{"compound": "Ta4NbV", "space_group": "C2/m", "system": "neutral Ta vacancy, Ta-rich", "method": "ML-r2SCAN", "formation energy E_f [eV]": 3.10}
{"compound": "PtTe2 monolayer supported on PdTe2", "method": "ML-r2SCAN+rVV10", "work of separation without relaxation [J/m²]": 0.43}
{"compound": "Al4Fe3Co2Rh6(0001)", "space_group": "P-31m", "method": "ML-r2SCAN", "E_vac − E_F [eV]": 4.37}
{"compound": "Mg3Rh2PdSn3(10-10)", "space_group": "P-62m", "method": "ML-PBEsol", "surface energy σ [J/m²]": 1.10}
{"compound": "Ca6In", "space_group": "P63/m", "method": "ML-r2SCAN", "estimated energy band gap [eV]": 0.00}
{"compound": "amorphous InAsSe (atomic ratio In:As:Se = 28:21:51)", "method": "ML-r2SCAN+rVV10", "remark": "a learned potential made the glass", "formation energy [eV per atom]": -0.38}
{"compound": "amorphous Y25Si8Mg6.8O60.2", "method": "an ML model of a learned potential", "density ρ [g/cm³]": 4.42}
{"compound": "ScAlO3(11-20)", "space_group": "R3c", "system": "from the bulk band edges", "method": "ML-r2SCAN", "valence band maximum below the vacuum level [eV]": 7.55}